Ba migration by the vacancy mechanism in Ba2GeO4 in Pnma (charge: 2, path: the easiest) was studied in ML-HSE06 on a learned potential's paths, where its diffusion energy barrier equals 1.33 eV.
amorphous Sb33B24Te43 was studied in ML-r²SCAN+rVV10 (remark: a learned potential made the glass), where its modulus of elasticity equals 27.7 GPa.